Surrogate-model predictions

| Compound | Functional | Remark | Work of separation [J/m²] |
|---|---|---|---|
| tetragonal BaTiO₃ (110)/rhombohedral CuAlO₂ (011̄2) junction | ML-estimated r2SCAN+rVV10 | - | 0.9 |
| CoSn₂ (110)/NaI (100) junction | ML-estimated r2SCAN+rVV10 | this method failed a lab check: work of separation | 0.3 |
| V₃B₄ (001)/fcc Co (111) junction | ML-estimated r2SCAN+rVV10 | - | 4.9 |
| Fd-3m HfMo2(111) on Fm-3m Pd(100) | ML-estimated r2SCAN+rVV10 | - | 5.5 |
| Co₂Si (001)/MgB₂ (101̄0) junction | ML-estimated r2SCAN+rVV10 | - | 4.8 |
| Pt₃Te₄ (0001)/AuZn (110) junction | ML-estimated r2SCAN+rVV10 | - | 0.9 |
| Hf (101̄0)/ScGe₂ (010) junction | ML-estimated r2SCAN+rVV10 | - | 4.1 |
| PrMg₂ (111)/Y₂C (0001) junction | ML-estimated r2SCAN+rVV10 | - | 1.8 |